Crystal & Space group & Method & Result \\
\hline
ThO2 & I4/m & ML-PBE0 & static dielectric constant 20 \\
orthorhombic La₆Ge₂H₁₂Se₅ & Pnnm & ML-r2SCAN & effective mass of holes 0.8 m_e \\